Task: estimate the ML-r2SCAN+U result for rhombohedral VZnMg6O8 (R3m, no. 160).
Answer: ΔH_f -2.77 eV per atom